# A fitted model's guesses for materials that may not exist (not first-principles results)

Within ML-r2SCAN, the V₁₆Se₁₅S (010) surface (Fmm2) is found to have an ionization energy of 4.76 eV. The (110) surface of Mg3MnTe4 (P-4m2) was studied in ML-r2SCAN+rVV10, where its ionization energy equals 5.90 eV. Within ML-r2SCAN, the Cd₄MgTe₅ (120) surface (I4̄) is found to have an ionization energy of 5.66 eV. the C₁₆H₁₂N₂NiO₅ (12̄1) surface (P1̄) was studied in ML-r2SCAN+rVV10, where its ionization energy equals 5.33 eV. The (010) surface of La2Hf2O7 (Cmc21) was studied in ML-r2SCAN, where its ionization energy equals 6.58 eV. Within ML-r2SCAN, the Sr₄P₂O (102̄) surface (P2₁/c) is found to have an ionization energy of 2.49 eV. the yttrium orthoscandate (21̄1̄3) surface (R3̄) was studied in ML-r2SCAN, where its ionization energy equals 5.62 eV. The (0001) surface of Ga2O3 (R-3c) was studied in ML-r2SCAN+rVV10, where its ionization energy equals 7.01 eV. Within ML-r2SCAN, the NASICON-type NaHf₂(AsO₄)₃ (011̄2) surface is found to have an ionization energy of 7.54 eV. Within ML-r2SCAN, the F₂CuVO₄ (110) surface (Pmn2₁) is found to have an ionization energy of 8.12 eV. The (010) surface of LiEu2LaSnSe5 (Cm) was studied in ML-r2SCAN, where its ionization energy equals 3.52 eV. Within ML-r2SCAN, the zinc fluorotitanate (011̄2) surface (R3̄) is found to have an ionization energy of 10.06 eV. the H₂Pd₄O₉ (101̄4) surface (P3̄c1) was studied in ML-r2SCAN, where its ionization energy equals 6.68 eV. Within ML-r2SCAN, the Sr₂AgSb₂OsO₈ (100) surface (P2₁/m) is found to have an ionization energy of 4.28 eV. the CsLu₃NbIrO₉ (101̄) surface (P2₁/c) was studied in ML-r2SCAN+rVV10, where its ionization energy equals 2.86 eV. Within ML-r2SCAN, the (010) surface of BaTa2O4 (Pmm2) is found to have an ionization energy of 1.90 eV. the BaZn₃O₄ (001) surface (Pmc2₁) was studied in ML-r2SCAN, where its ionization energy equals 4.26 eV. the CsFeMoO₅ (121) surface (Pnna) was studied in ML-r2SCAN, where its ionization energy equals 5.83 eV. Within ML-r2SCAN, the VAlN₃ (011) surface (P2₁/c) is found to have an ionization energy of 5.43 eV. the BaB₂Te₄ (011) surface (Cccm) was studied in ML-r2SCAN+rVV10, where its ionization energy equals 5.22 eV. The (111) surface of Pr2MnZrO6 (P21/c) was studied in ML-r2SCAN+U+rVV10 (remark: 4f levels left out), where its ionization energy equals 4.89 eV. the CaCdSe₂ (102) surface (Pnma) was studied in ML-r2SCAN, where its ionization energy equals 5.32 eV. the PrSi₂P₆ (110) surface (Cmc2₁) was studied in ML-r2SCAN (remark: 4f levels left out), where its ionization energy equals 5.02 eV. Within ML-r2SCAN, the Sr₉SiC₇O₂₅ (101) surface (C2) is found to have an ionization energy of 5.19 eV.